Surrogate-model predictions

Q: What does surrogate r2SCAN+rVV10 give for tetragonal Ta2Si(211) on top of face-centered cubic Ag(100)?
A: The work of separation is 2.7 J/m².

Q: What does surrogate r2SCAN+rVV10 give for tetragonal Sr2Nb5O9(001) on top of tetragonal InPS4(100) (remark: this method failed a lab check: work of separation)?
A: The work of separation is 1.2 J/m².

Task: estimate the surrogate r2SCAN+rVV10 result for P-31c Ti3O(0001) on I4/mmm TaNi2(110).
Answer: work of separation 4.7 J/m²

Task: estimate the surrogate r2SCAN+rVV10 result for tetragonal Ta2Ni(101) on top of monoclinic Ga2O3(100) (remark: this method failed a lab check: work of separation).
Answer: work of separation 1.9 J/m²

Task: estimate the surrogate r2SCAN+rVV10 result for Fd-3m LiGa(110) on I-42d AgAlTe2(110) (remark: this method failed a lab check: work of separation).
Answer: work of separation 1 J/m²

Task: estimate the surrogate r2SCAN+rVV10 result for monoclinic Pt3Si(11-1) on top of λ-LaBO3(011) (remark: this method failed a lab check: work of separation).
Answer: work of separation 1.1 J/m²

Q: What does surrogate r2SCAN+rVV10 give for Fm-3m Ir(111) on Pm-3m ZrIr3(100)?
A: The work of separation is 5.4 J/m².

Q: What does surrogate r2SCAN+rVV10 give for Pm-3m SrTl(110) on P3121 BaZnO2(01-12) (remark: this method failed a lab check: work of separation)?
A: The work of separation is 1.4 J/m².